Estimates, from a fitted model

Columns: ML-estimated bulk modulus [GPa]; ML-estimated formation enthalpy [eV/atom]; ML-estimated thermal conductivity [W/(m K)]
Ba2ZnCrO6 (Fm-3m) is 122 -2.4 2.22
Ba0.42Ni4Sb7.9Sn4.1 is 78 -0.27 17.2
YTi4Bi12 is 65 -0.33 4.87
Na0.76Ca0.24Mg0.46Ti0.54Si2O6 is 102 -3.1 3.07
Al2Ni is 122 -0.47 91
K2In2SeI12 is 9.8 -0.67 0.358
TbAlGe0.2Si0.8 (I41md) is 90 -0.69 11.8
MnIr3 is 273 -0.19 41.6
Ba0.6K0.4 is 6.4 -0.04 4.62
Ag0.25Mg0.75 (P63/mmc) is 46.7 -0.10 92
HoTaS4 is 67 -1.6 1.71
ScZn0.7Mn1.3NbO6 is 163 -2.8 2.21
AgGe2P3 is 80 -0.06 3.79
Ga2S2Se is 41.9 -1.0 2.41
SrAlAg2 is 49.7 -0.26 35.6
K2GeTe3 (C2/c) is 14.1 -0.73 0.85
Mn0.95Fe0.05CoGe is 121 -0.26 5.5
MnPTe3 is 28.4 -0.26 3.39
Ce0.9La0.1O1.915 is 193 -3.8 8.0
SiTeO4 is 54 -2.1 3.17
KMg2CdF7 (Fd-3m) is 71 -3.3 2.16
ScPd2 is 147 -0.8 33.0
Al7C3 (Pbca) is 136 -0.16 13.5
F is 4.01 -0.22 2.33
Ni0.85Cu0.15CO3 is 115 -1.4 5.4
V0.9Rh0.1 is 182 -0.16 21.9
CeEr2Sn4N6 is 103 -0.9 3.06
NdCr2O5 (Pbam) is 163 -2.8 3.49
Ga2NiH8 is 15.3 0.04 3.72
RuS1.9008Te0.0192 is 189 -0.70 17.0
Mg2.99Y0.01As2 is 52 -0.76 3.66
EuIr2 is 174 -0.58 11.0